Predictions of a model fitted to DFT for possibly hypothetical materials (not calculations).

We ran ML-HSE06 + SOC on In0.5625Al0.25Ga0.1875As/MgS0.3125Te0.6875 on CdSe(001) (remark: this method failed a lab check) and found that its valence band step from MgS0.3125Te0.6875 to In0.5625Al0.25Ga0.1875As is 0.78 eV.